Estimated by a model fitted to DFT

## 3C-SiC (F-43m), Y on C's site next to interstitial Ni
ML-HSE06 hybrid DFT results
pair binding energy (energy released on pairing) for Y_C[+] + Ni_i[0] → (Y_C-Ni_i)[+]: 1.2 eV

## diamond cubic Si (Fd-3m), Mg on Si's site next to interstitial Na
ML-estimated HSE06 hybrid DFT results
pair binding energy (energy released on pairing) for Mg_Si[−] + Na_i[+] → (Mg_Si-Na_i)[0]: 0.79 eV

## baddeleyite-type HfO2, defect pair of hafnium-site niobium and hafnium-site tantalum (Nb_Hf–Ta_Hf)
estimated HSE06 hybrid DFT results
pair binding energy (energy released on pairing) for Nb_Hf[0] + Ta_Hf[+] → (Nb_Hf-Ta_Hf)[+]: 0.06 eV

## quartz (SiO2) (P3221, No. 154), defect pair of oxygen-site bromine and silicon-site zinc (Br_O–Zn_Si)
estimated HSE06 hybrid DFT results
pair binding energy (energy released on pairing) for neutral defects: 6.78 eV